film of cubic Cu(100) on tetragonal AgYTe2(001)
functional: ML-r²SCAN+rVV10 with HSE06 band edges
remark: this method failed a lab check
Schottky barrier height for electrons: 0.43 eV

a-Hf0.64P0.36O1.38N0.54
functional: ML-r²SCAN+rVV10
remark: a learned potential made the glass
material density: 7.09 g/cm³

RaGa4NiSn2Ir3 [P3m1]
functional: ML-r2SCAN
incompressibility: 92 GPa

TiN(001)/Sn-terminated CaSnO3(010)
functional: ML-r²SCAN+rVV10 with HSE06 band edges
Schottky barrier height for electrons: 0.48 eV

junction between Al0.125Ga0.875As0.5Sb0.5 and GaAs0.4375Sb0.5625, pseudomorphic on InP(001)
functional: ML-HSE06 + spin-orbit coupling
remark: this method failed a lab check
VBO (Al0.125Ga0.875As0.5Sb0.5 − GaAs0.4375Sb0.5625): -0.12 eV

Ba2BC3O5N3 [R3]
functional: ML-HSE06
ε_∞: 2.97

single-layer GaTe on a CoSi2(110) electrode
functional: ML-r²SCAN+rVV10
ideal work of separation (unrelaxed): 0.65 J m⁻²

Ba8PtHf7O24 [P-3m1]
functional: ML-r2SCAN
valence-band hole effective mass: 3.9 m_e

junction between β-Al0.75Ga1.25O3 and β-Al0.5In0.5GaO3, pseudomorphic on β-Al1.25Ga0.75O3(010)
functional: an ML model of a dielectric-dependent hybrid + spin-orbit coupling
remark: this method failed a lab check
VBO (β-Al0.75Ga1.25O3 − β-Al0.5In0.5GaO3): -0.28 eV

La3Ga3Pt8Au2 [Immm]
functional: ML-r²SCAN+rVV10
plasma energy ħω_p: 3.18 eV

K2CsVCl6 [P-1]
functional: ML-r²SCAN+U+rVV10
electron band mass: 19.5 m_e

Ca5MgPd4 [P4/mmm]
functional: ML-r2SCAN
shear modulus μ: 20.9 GPa

Ta2Ti4MnNb3Os16 [P2/m]
functional: ML-PBEsol
incompressibility: 307 GPa

NbRh–SiGe(001) interface
functional: ML-r2SCAN
interfacial energy γ: -0.10 J m⁻²

ScYAl2O6 [Pmn2_1]
functional: ML-r2SCAN
remark: without LO-TO splitting
highest phonon wavenumber at q = 0 (without LO–TO splitting): 745 cm⁻¹

Nb2O5 [I4/m]
functional: ML-HSE06
estimated E_gap: 3.91 eV

amorphous La51Hf42Zr7 oxynitride with 10% N
functional: ML-r²SCAN with HSE06's shift
remark: a learned potential made the glass; this method failed a lab check
estimated Tauc-plot optical bandgap: 4.09 eV

single-layer BiOCl on a PdBi2 electrode
functional: ML-r²SCAN+rVV10
ideal work of separation (unrelaxed): 0.27 J m⁻²

single-layer Bi2Te3 on a 1T-TaSe2 electrode
functional: ML-r²SCAN+rVV10
ideal work of separation (unrelaxed): 0.27 J m⁻²

C14H18MgO6 [P2/m]
functional: ML-r²SCAN+rVV10
valence-band hole effective mass: 7.1 m_e

In3GaAs4 [P-43m], Cr on Ga's site, in the growth that favours it most
functional: ML-r²SCAN+rVV10 with HSE06 band edges
remark: further charges may be stable
defect formation energy at mid-gap: 1.32 eV

trigonal BeF2(10-10) on tetragonal MgTa2O6(100)
functional: ML-r²SCAN+rVV10 with HSE06 band edges
VBO (BeF2 − MgTa2O6): -3.00 eV

tetragonal Cu2CdSiTe4(001) on tetragonal PbTiO3(100), lattice match 2
functional: ML-r²SCAN+rVV10 with HSE06 band edges
VBO (Cu2CdSiTe4 − PbTiO3): 1.49 eV

Bi8CoV7O32 [P1]
functional: ML-r2SCAN
valence-band hole effective mass: 4.9 m_e